Machine-learning estimates, not calculations

formula & case & method & remark & result \\
\hline
rhombohedral perovskite LaAlO3 & P substituting for La immediately neighbouring one P atom in place of a host La atom & estimated HSE06 & shallow levels aren't counted & energy of the 0/-2 transition above the valence band top 4.05 eV \\
m-ZrO2 & nearest-neighbor pair of a K atom at an interstitial site and a Fe_Zr substitution & estimated HSE06 & shallow levels aren't counted & transition level above valence band (0/-1) 3.05 eV \\
α-Al2O3 & Zr at an Al site next to an extra, interstitial N atom & ML-predicted HSE06 & shallow levels aren't counted & 0/-1 level, VBM-referenced 6.71 eV \\
β-Ga2O3 & Mo atom occupying a Ga site paired with a missing Ga atom & estimated HSE06 & shallow levels aren't counted & position of the 0/-1 level above the VBM 2.72 eV \\